ML estimates for possibly hypothetical materials

ML-RPBE run on SrMn5P3 (Cmcm), (100) surface finished: O adsorption energy (RPBE) = -1.44 eV
ML-BEEF-vdW, on RPBE's structures run on SrIr4Si4 (P42/n), (120) surface finished: BEEF-vdW hydrogen adsorption energy E_ads = -0.50 eV
ML-RPBE run on LaMg₄Zn₂(2 1 1) surface (P4₂/mnm, tetragonal) finished: ΔE_OH* (RPBE) = -1.78 eV
an ML model of the study of adsorption in HSE06+D4 (starting from r2SCAN's structures) run on Sc₄Bi₂N(0 0 1) surface (I4/mmm, tetragonal) finished: ΔE_ads(CO) at the HSE06-D4 level = -1.18 eV